Within ML-DFT (r2SCAN), the (0001) face of AlTaMg2B8 (space group No. 191) is found to have an E_vac − EF of 3.96 eV.

Within ML-DFT (r2SCAN), the (112) face of AgMn2Sc6 (space group No. 71) is found to have an E_vac − EF of 3.36 eV.